- ordered AlP0.25As0.75 in No. 215, Mg-on-Al substitution (MgAl): ML-HSE06 hybrid DFT (remark: further charges may be stable) E(+/0) - E_VBM 0.0 eV
- ordered Hf0.4Zr0.6C2O6 in No. 2, C interstitial (C_i): ML-r2SCAN with HSE06 band edges (remark: further charges may be stable) E(+/0) - E_VBM 3.4 eV
- tellurium in No. 152, substitutional I (ITe): ML-r2SCAN+rVV10 with HSE06 band edges (remark: further charges may be stable) E(+/0) - E_VBM 0.6 eV
- Th3AsN3 in No. 160, Al-on-Th substitution (AlTh): ML-HSE06 hybrid DFT (remark: further charges may be stable) E(+/0) - E_VBM 0.1 eV
- BaSrB2O5 in P21/c, Sc on Ba's site: ML-r2SCAN with HSE06 band edges (remark: further charges may be stable) E(+/0) - E_VBM 4.8 eV
- C16H16O5Bi in No. 2, N-on-O substitution (NO): ML-HSE06 hybrid DFT (remark: further charges may be stable) E(+/0) - E_VBM 0.4 eV
- Be3B7N7Te3 in No. 2, Be interstitial (Be_i): ML-r2SCAN with HSE06 band edges (remark: further charges may be stable) E(+/0) - E_VBM 1.7 eV
- RbAuPSeS2 in No. 146, La-on-Se substitution (LaSe): ML-r2SCAN+rVV10 with HSE06 band edges (remark: further charges may be stable) E(+/0) - E_VBM 1.2 eV
- SrCuTeF in P4/nmm, La on Sr's site: ML-DD-RSH-CAM (remark: further charges may be stable) E(+/0) - E_VBM 2.5 eV
- NaLaGa4S8 in No. 70, vanadium-on-Ga substitution: ML-HSE06 hybrid DFT (remark: further charges may be stable) E(+/0) - E_VBM 0.8 eV
- LiBeP in No. 129, Yb-on-Li substitution (YbLi): ML-HSE06 hybrid DFT (remark: further charges may be stable) E(+/0) - E_VBM 1.7 eV
- hydroxylborite (Mg3(BO3)(OH)3), Mg on the O site (MgO): ML-r2SCAN with HSE06 band edges (remark: further charges may be stable) E(+/0) - E_VBM 4.5 eV
- Sr2InSiP in P21/m, In vacancy: ML-r2SCAN+rVV10 with HSE06 band edges (remark: further charges may be stable) E(+/0) - E_VBM 0.5 eV
- In3PO4 in P63, F on O's site: ML-DD-RSH-CAM (remark: further charges may be stable) E(+/0) - E_VBM 0.9 eV
- yavapaiite-type BaHf(PO4)2, N-on-O substitution (NO): ML-r2SCAN with HSE06 band edges (remark: further charges may be stable) E(+/0) - E_VBM 1.3 eV
- SrCaAlTaO6 in No. 216, O-site vacancy (VO): ML-DD-RSH-CAM (remark: further charges may be stable) E(+/0) - E_VBM 5.1 eV
- dysprosium sesquiselenide in No. 62, Hf-on-Dy substitution (HfDy): ML-HSE06 hybrid DFT (remark: further charges may be stable; 4f levels left out) E(+/0) - E_VBM 1.1 eV
- AlGa2As3 in Cc, As on Ga's site: ML-HSE06 hybrid DFT (remark: further charges may be stable) E(+/0) - E_VBM 1.0 eV
- InSiTe in R-3m, F on Te's site: ML-DD-RSH-CAM (remark: further charges may be stable) E(+/0) - E_VBM 0.5 eV
- Ba3SbN in No. 194, N-site vacancy (VN): ML-HSE06 hybrid DFT (remark: further charges may be stable) E(+/0) - E_VBM 1.5 eV
- ScVO4 in I41/a, Ni on V's site: ML-r2SCAN with HSE06 band edges (remark: further charges may be stable) E(+/0) - E_VBM 1.2 eV
- silver vanadium oxide in No. 12, Cl-on-O substitution (Cl_O): ML-r2SCAN with HSE06 band edges (remark: further charges may be stable) E(+/0) - E_VBM 1.7 eV
- CuGaSeS in No. 24, Mg-on-Cu substitution (MgCu): ML-r2SCAN with HSE06 band edges (remark: further charges may be stable) E(+/0) - E_VBM 1.7 eV
- Sr9Zr3Sb2N8 in No. 215, N interstitial (N_i): ML-r2SCAN with HSE06 band edges (remark: further charges may be stable) E(+/0) - E_VBM 0.6 eV